Estimates for ideal, clean interfaces

Formula & Method & Separation work [J/m²] \\
\hline
HoMg(110) (Pm3̄m) on top of Ag(111) (Fm3̄m) & surrogate r²SCAN+rVV10 & 2.21 \\
Sr₃P₂O₈(011̄2) (R3̄m) on top of TmNiSb(110) (F4̄3m) & surrogate r²SCAN+rVV10 & 0.97 \\